Machine-learning estimates, not calculations

monoclinic MnPS<sub>3</sub> (001) with a rhombohedral CaCO<sub>3</sub> (10-11) overlayer / ML-estimated r2SCAN+rVV10 / work of separation 0.2 J/m²
Zn (0001) deposited on TiO<sub>2</sub> (101) (anatase structure) / ML-estimated r2SCAN+rVV10 (remark: this method failed a lab check: a work of adhesion's change between two substrates) / work of separation 0.6 J/m²
orthorhombic Hf<sub>3</sub>AlN (021) with a pyrite-type PdAs<sub>2</sub> (100) overlayer / ML-estimated r2SCAN+rVV10 / work of separation 3.2 J/m²
monoclinic Co<sub>2</sub>Al<sub>9</sub> (001) with a tetragonal MnAl (001) overlayer / ML-estimated r2SCAN+rVV10 / work of separation 3.8 J/m²